Estimates from a network trained on simulations for materials that may not exist.

According to ML-r²SCAN with HSE06 band edges, P_C in SiC (Pa-3) (defect formation energy minimized over growth conditions) (remark: further charges may be stable) has a formation energy ΔEf with the Fermi level at the center of the bandgap of 1.60 eV.

At the ML-r²SCAN+rVV10 with HSE06 band edges level, Fe (110) in contact with GaPO4 (01−12) shows an n-SBH of 2.57 eV.

According to ML-RPBE, a (121) slab of Te3Cu4Ge4 (Immm) has a NH adsorption energy using the revised PBE functional of Hammer, Hansen and Nørskov of 0.76 eV.

According to ML-r²SCAN, a neutral As vacancy in ZrHf2As3 (P63/mmc) (As-rich) has a defect formation enthalpy ΔHf of 3.56 eV.

At the ML-r²SCAN+rVV10 level, CdSb (Pbca) shows a rigidity modulus of 22.9 GPa.

According to ML-HSE06 + SOC, GaAs0.625Sb0.375/In0.1875Ga0.8125Sb on GaSb(001) (remark: this method failed a lab check) has a CBO (In0.1875Ga0.8125Sb relative to GaAs0.625Sb0.375) of 0.46 eV.

According to ML-r²SCAN+rVV10, ZrIBr3 (Immm) has a formation enthalpy of -1.44 eV per atom.

At the ML-r²SCAN+rVV10 with HSE06 band edges level, Se on Te's site in Au3NbTe4 (P-43m) (in the growth that favours it most) (remark: further charges may be stable) shows a formation energy ΔEf with the Fermi level at the center of the bandgap of 0.20 eV.

According to ML-r²SCAN+rVV10 with HSE06 band edges, Ca(111) on Si2N2O(010) (sinoite structure) has an n-SBH of 3.21 eV.

At the ML-r²SCAN+rVV10 level, Ba6Tl4Se7O13 (Pm) shows an effective mass (holes) of 1.45 m₀.

According to ML-r²SCAN, Rb2HgSiO4 (I-4) has a predicted VBM–CBM gap of 2.20 eV.

According to ML-r²SCAN, SnTi6Au5 (P-31m) has a plasma energy of 2.65 eV.